Calculated results with some random noise added

approximate r2SCAN gives interstitial C atoms with charge -2 in HfZrO4 [Pc] (ordered ferroelectric) a hopping barrier for long-range diffusion (along [1 0 0]) of 1.3 eV.